ML estimates for real and hypothetical materials (not calculations)

[ML-HSE06+SOC] Al0.875Ga0.125As0.5625P0.4375–AlP1−xSbx (x = 0.25) heterointerface (substrate: Ge(110)) (remark: this method failed a lab check): valence band offset of the first layer with respect to the second layer = -0.3 eV